Calculated results with some random noise added

Q: What does approximate HSE06 give for the 1NN complex of Zn at a site normally held by Ga with a vacancy left by a missing Ga atom in wurtzite GaN (remark: Zn_Ga–v_Ga(-4) may not be converged; Zn_Ga–v_Ga can rearrange into a lower defect)?
A: The binding energy (positive if they attract) (Zn_Ga(-1) + v_Ga(-3) → Zn_Ga–v_Ga(-4)) is -1.39 eV.

Task: estimate the approximate HSE06 result for a Sc_Hf substitution beside substitutional F on the O sublattice in polar orthorhombic HfO2.
Answer: binding energy (positive if they attract) (between neutral defects) 5.47 eV

Q: What does approximate HSE06 give for the P_In substitutional defect with Zn substituting for In as its nearest neighbour in zinc-blende InP (F-43m)?
A: The binding energy for E_F pinned at the conduction band's bottom is 0.27 eV.

Q: What does approximate HSE06 give for S in place of one Si atom next to an extra, interstitial O atom in Si-I?
A: The complex binding energy for total charge 0 is 0.45 eV.

Task: estimate the approximate HSE06 result for a single Nb atom replacing Zr in the first coordination shell of Ga at a site normally held by Zr in monoclinic ZrO2 (P21/c).
Answer: E_B (neutral) 2.83 eV